Estimates from a network trained on simulations (not first-principles results):

With ML-r2SCAN with HSE06's shift, we obtain for a-Ge₃Te₆₇S₃₀ (remark: a learned potential made the glass; this method failed a lab check) an estimated Tauc optical gap of 0.60 eV. With ML-r2SCAN, we obtain for amorphous 54.3MgO·23.5Al₂O₃·22.2SiO₂ (remark: a learned potential made the glass) a formation energy E_f of -2.99 eV atom⁻¹. With ML-r2SCAN, we obtain for the neutral V_N defect in BaCrN₃ [Cmcm] (nitrogen chemical potential at its upper limit) a defect formation energy of 1.07 eV. With ML-r2SCAN, we obtain for GeMgNi [I4/mmm] a free-carrier plasma frequency of 5.16 eV. With ML-r2SCAN+rVV10 with HSE06 band edges, we obtain for cubic Au(111) on a cubic ZrOS(100) substrate (remark: this method failed a lab check) an n-SBH of 1.70 eV. Calculations on the interface between Pd(001) and bixbyite-type Sc₂O₃(110) with ML-r2SCAN+rVV10 (remark: this method failed a lab check) yield an interfacial cleavage energy of 1.40 J m⁻². With ML-r2SCAN, we obtain for a neutral O vacancy in Ni2Lu2O5 [Ima2] (O-rich) a defect formation energy of 4.19 eV. Calculations on amorphous Zr52Y24La19Hf5 oxide with ML-r2SCAN+rVV10 (remark: a learned potential made the glass) yield a modulus of elasticity of 120 GPa. With ML-r2SCAN+rVV10 with HSE06 band edges, we obtain for a film of cubic LiCl(100) on tetragonal LaCuOS(001) a band offset VBM(LiCl) − VBM(LaCuOS) of -3.50 eV. With ML-r2SCAN with hybrid band edges, we obtain for amorphous Al0.8Y0.2O1.29N0.14 on InGaAs2 (remark: a learned potential made the glass; this method failed a lab check) a ΔEc (Al₀.₈Y₀.₂O₁.₂₉N₀.₁₄ minus InGaAs₂) of 2.84 eV. Calculations on AgBi₂KO₈Ti₂ [P2₁] with ML-r2SCAN+rVV10 yield a me* of 1.14 m0. Calculations on amorphous Si60Fe21Zr19 oxide with ML-r2SCAN+rVV10 (remark: a learned potential made the glass) yield a mass per unit volume of 3.18 g/cm^3. Calculations on ErMg₃Ni₈ [R3m] with ML-r2SCAN yield a shear modulus of elasticity of 65 GPa. Calculations on Y3Au2 on 6H-SiC(0001) with ML-r2SCAN with HSE06 band edges (remark: this method failed a lab check) yield an n-SBH of 0.95 eV. Calculations on NaHS3 [P21] (at 300 K) with ML-r2SCAN yield an isotopically pure κph of 0.65 W/m·K. With ML-PBEsol+U, we obtain for BCu₂F₁₆GaHf₂ [C2/c] (remark: without LO-TO splitting) a highest Γ-point phonon frequency of 938 cm^-1. With ML-r2SCAN, we obtain for PRh [P6₃/mmc] an estimated bandgap energy of 0.00 eV. With ML-r2SCAN, we obtain for crystalline MoC on amorphous ZrO2 with 2 O/nm² between them (remark: a learned potential made the glass) an ideal work of separation with unrelaxed surfaces of 3.08 J m⁻². With ML-r2SCAN, we obtain for SrMg7Si8S21O3 [P1] an ion-clamped dielectric constant (r²SCAN) of 3.99. With ML-r2SCAN+rVV10, we obtain for Pm-3m TbZn(110) on Pnma ZrGe(110) (remark: this method failed a lab check) a work of separation (WoS) of 2.42 J m⁻². With ML-HSE06 + spin-orbit coupling, we obtain for the junction between AlSb and Al₀.₆₂₅Ga₀.₃₇₅As₀.₁₈₇₅Sb₀.₈₁₂₅ (substrate: In₀.₁₂₅Al₀.₈₇₅Sb(001)) (remark: this method failed a lab check) a band offset VBM(AlSb) − VBM(Al₀.₆₂₅Ga₀.₃₇₅As₀.₁₈₇₅Sb₀.₈₁₂₅) of -0.19 eV. With ML-r2SCAN+rVV10 with HSE06 band edges, we obtain for a film of cubic Li₃Sb(111) on orthorhombic Ca₂Ge(001) a band offset VBM(Li₃Sb) − VBM(Ca₂Ge) of -0.49 eV. Calculations on the Ta_Ba–Ba_Ta double antisite in 6H-Ba₄O₉Ta₂ [P6₃/m] (charge: 0) with ML-r2SCAN yield a ΔE for site exchange of a nearby atom pair of 4.94 eV. Calculations on CoLi₄Mn₃O₁₃P₂ [P3m1] with ML-HSE06 yield an estimated bandgap energy of 2.14 eV. With ML-r2SCAN+rVV10 with HSE06 band edges, we obtain for the I_Se defect in AgGaMgSe₃ [Cm] (at the allowed chemical potentials that minimize its formation energy) (remark: further charges may be stable) a formation energy (EF = Eg/2) of 1.11 eV. Calculations on amorphous Si86N8C6 at 2.383 g/cm³ with ML-r2SCAN+rVV10 (remark: a learned potential made the glass) yield a modulus of elasticity of 128 GPa. With ML-PBEsol, we obtain for the Ge₃N₂Y₇(021) surface [Cmmm] a vacuum work function of 2.97 eV. Calculations on BeCdSTe [R3m] with ML-HSE06 yield an estimated bandgap energy of 1.72 eV. Calculations on Al₃In₂Si₂ [Immm] with ML-r2SCAN yield an estimated bandgap energy of 0.00 eV. With ML-r2SCAN+rVV10, we obtain for amorphous Na86Si14 oxide (remark: a learned potential made the glass) a mass per unit volume of 2.83 g/cm^3. With ML-r2SCAN+U, we obtain for HgMn₆O₁₃ [P-1] a hole eff. mass of 7.2 m0. Calculations on a film of hexagonal CdS(0001)A on cubic Si(110), coincidence cell 2 with ML-r2SCAN+rVV10 with HSE06 band edges yield a band offset VBM(CdS) − VBM(Si) of -1.21 eV.